Calculated results with some random noise added

{"formula": "monoclinic HfO2", "sg": "P21/c", "case": "empty O lattice site directly beside Si substituting for Hf", "xc": "approximate HSE06", "position of the -1/-2 level above the VBM [eV]": 5.41}
{"formula": "diamond", "case": "complex of a N atom occupying a C site and Si in place of one C atom", "xc": "approximate HSE06", "pair binding energy for a Fermi level at the valence band's top [eV]": 1.14}
{"formula": "α-Al2O3", "sg": "R-3c", "case": "one Zn atom in place of a host Al atom as a nearest neighbour of Ca on the Al sublattice", "xc": "approximate HSE06", "complex binding energy, Ca_Al(-1) + Zn_Al(0) → Ca_Al–Zn_Al(-1) [eV]": 0.13}
{"formula": "orthorhombic Si2N2O", "case": "B on Si's site next to interstitial H", "xc": "approximate HSE06", "remark": "B_Si–H_i(-2) is lower with its parts further apart", "(0/-2) level measured from the valence band maximum [eV]": 5.08}
{"formula": "2H-AlN", "case": "Ga on Al's site next to interstitial H", "xc": "approximate HSE06", "charge-conserving binding energy for Ga_Al(0) + H_i(+1) → Ga_Al–H_i(+1) [eV]": -0.21}
{"formula": "orthorhombic YF3", "case": "Ag interstitial carrying total charge +1", "xc": "approximate r2SCAN", "migration enthalpy (along [0 1 0]) [eV]": 0.88}
{"formula": "bixbyite In2O3", "sg": "Ia-3", "case": "nearest-neighbour configuration of Ti substituting for In and the Ga_In substitutional defect", "xc": "approximate HSE06", "transition level above valence band (+2/+1) [eV]": -0.13}
{"formula": "germanium", "case": "complex of substitutional C on the Ge sublattice and a Sb_Ge substitution", "xc": "approximate HSE06", "neutral-state association energy [eV]": 0.18}
{"formula": "monoclinic ZrO2", "case": "yttrium atom occupying a zirconium site beside nitrogen replacing an oxygen atom", "xc": "approximate HSE06", "+3/+1 charge-state transition energy above the VBM [eV]": 1.64}
{"formula": "zinc-blende GaP", "case": "complex of O in place of one P atom and a missing P atom", "xc": "approximate HSE06", "remark": "the host may rearrange around O_P–v_P(+2); the host may rearrange around O_P–v_P(0); O_P–v_P can rearrange into a lower defect", "location of ε(+2/0) above the valence band edge [eV]": 0.8}
{"formula": "SiC", "sg": "P63mc", "case": "Na migration by the interstitial mechanism, 4H, charge +1", "xc": "approximate r2SCAN", "migration energy (within the (0 0 1) plane) [eV]": 3.01}
{"formula": "rutile GeO2", "sg": "P42/mnm", "case": "antimony atom occupying a germanium site beside gallium on the germanium site", "xc": "approximate HSE06", "binding energy (Fermi level at mid-gap) [eV]": 0.59}
{"formula": "silicon", "case": "nearest-neighbor pair of Sn on the Si site and an As_Si substitution", "xc": "approximate HSE06", "binding energy (attraction positive) for As_Si(+1) + Sn_Si(0) → As_Si–Sn_Si(+1) [eV]": 0.73}
{"formula": "β-Si3N4", "sg": "P63/m", "case": "B on Si's site next to Hf on Si's site", "xc": "approximate HSE06", "transition level above valence band (0/-1) [eV]": 0.71}
{"formula": "hexagonal La2O3", "case": "Si_La substitution beside germanium at a lanthanum site", "xc": "approximate HSE06", "remark": "some electrons of Ge_La–Si_La(-4) may be the host's own; Ge_La–Si_La(-4) may not be converged; the host may rearrange around Ge_La–Si_La(-4)", "(-2/-4) level measured from the valence band maximum [eV]": 5.87}
{"formula": "rhombohedral YOF", "case": "Zn atom at an interstitial site in the 0 charge state", "xc": "approximate r2SCAN", "migration enthalpy (within the (0 0 1) plane) [eV]": 0.64}
{"formula": "zinc-blende GaAs", "case": "Si substituting for As next to a Zn_Ga substitution", "xc": "approximate HSE06", "ε(0/-1) referenced to the valence band edge [eV]": 0.03}
{"formula": "HfZrO4", "sg": "Pc", "case": "first-neighbour pair formed by one Ta atom in place of a host Hf atom and Ga on the Hf sublattice, an ordered alloy", "xc": "approximate HSE06", "remark": "the host may rearrange around Ga_Hf–Ta_Hf(+2); the host may rearrange around Ga_Hf(+1)", "association energy for Ga_Hf(+1) + Ta_Hf(+1) → Ga_Hf–Ta_Hf(+2) [eV]": 0.53}
{"formula": "MoS2", "case": "In atom at an interstitial site in charge state +1, bulk 2H", "xc": "approximate r2SCAN", "remark": "r2SCAN's barrier changed by -0.25 eV from the smaller supercell to the larger, so it may not be converged in the cell's size", "migration barrier (within the (0 0 1) plane) [eV]": 1.26}
{"formula": "Sc2O3", "sg": "Ia-3", "case": "vacancy-mediated indium diffusion, bixbyite, on Sc's site, paired with a vacancy of Sc, charge -3", "xc": "approximate r2SCAN", "migration enthalpy (in all three dimensions) [eV]": 2.49}
{"formula": "BAs", "sg": "F-43m", "case": "Be migration by the vacancy mechanism, zinc-blende, on B's site, paired with a vacancy of B, charge -4", "xc": "approximate r2SCAN", "remark": "The guest and the vacancy have formal charges of one sign, so they may repel, and be kept together only by the definition; In r2SCAN a form with the empty site further from the guest, or the host further rearranged, lies up to 0.3 eV below the lowest compact form; The r2SCAN search in 216 sites also met a path whose top is at only about 3.1 eV", "diffusion barrier (in all three dimensions) [eV]": 3.51}
{"formula": "low quartz (SiO2)", "case": "nearest-neighbour pair of substitutional C on the Si site and substitutional Al on the Si site", "xc": "approximate HSE06", "remark": "some electrons of C_Si(-2) may be the host's own; the host may rearrange around C_Si(-2)", "Fermi-level-dependent binding energy at the conduction band's bottom [eV]": -0.38}
{"formula": "wurtzite GaN", "case": "substitutional O on the N site and the Al-on-Ga substitution on neighbouring sites", "xc": "approximate HSE06", "pair binding energy at total charge +1 [eV]": 0.19}
{"formula": "β-Ga2O3", "sg": "C2/m", "case": "Mg_Ga-S_O complex", "xc": "approximate HSE06", "transition level for +3/+1 relative to the VBM [eV]": 1.95}
{"formula": "cubic BN", "case": "Hf_i in the +4 charge state", "xc": "approximate r2SCAN", "hopping barrier for long-range diffusion (in all three dimensions) [eV]": 4.03}
{"formula": "CuAu-I ordered InGaAs2", "case": "Si_Ga-V_Ga complex, an ordered alloy", "xc": "approximate HSE06", "remark": "Si_Ga–v_Ga can rearrange into a lower defect; v_Ga can rearrange into a lower defect", "binding energy associated with Si_Ga(+1) + v_Ga(-2) → Si_Ga–v_Ga(-1) [eV]": 0.85}
{"formula": "zinc-blende ZnTe", "case": "Te monovacancy and the N-on-Te substitution side by side", "xc": "approximate HSE06", "remark": "N_Te–v_Te can rearrange into a lower defect; v_Te can rearrange into a lower defect", "binding energy at E_F = mid-gap [eV]": 0.86}
{"formula": "LiTaO3", "sg": "R3c", "case": "Br_int with charge -1, rhombohedral", "xc": "approximate r2SCAN", "remark": "In r2SCAN another form that isn't compact lies up to 0.5 eV below the one that the barrier counts from; The lowest form's or the saddle's largest moves, in the smaller cell and then in HSE06, add up to over 0.8 Å, so HSE06's value is less sure", "migration energy (in all three dimensions) [eV]": 1.03}
{"formula": "anatase TiO2", "case": "nearest-neighbor pair of a hydrogen atom at an interstitial site and an yttrium atom occupying a titanium site", "xc": "approximate HSE06", "charge-conserving binding energy for Y_Ti(-1) + H_i(+1) → Y_Ti–H_i(0) [eV]": 0.31}
{"formula": "bulk 2H-WSe2", "case": "+3 state of interstitial La", "xc": "approximate r2SCAN", "remark": "r2SCAN's barrier changed by -0.38 eV from the smaller supercell to the larger, so it may not be converged in the cell's size", "migration barrier (within the (0 0 1) plane) [eV]": 1.79}
{"formula": "wurtzite ZnO", "sg": "P63mc", "case": "Li-on-Zn substitution directly beside the Zn vacancy", "xc": "approximate HSE06", "transition level for 0/-1 relative to the VBM [eV]": 0.12}
{"formula": "hafnon (HfSiO4)", "case": "extra H atom between lattice sites with Y at a site normally held by Hf as its nearest neighbour", "xc": "approximate HSE06", "binding energy when E_F lies at the conduction band's bottom [eV]": -0.18}